Within ML-DFT-r2SCAN, Sc3Ga on amorphous HfSiO4 (remark: a learned potential made the glass; this method failed a lab check) is found to have an effective work function of 3.7 eV.